Machine-learning estimates, not calculations

Hf on Al's site next to interstitial vanadium (V, which isn't a vacancy) in α-Al2O3 (space group R-3c) was studied in ML-predicted HSE06 (remark: shallow levels aren't counted), where its transition level above valence band (+2/+1) equals 5.27 eV.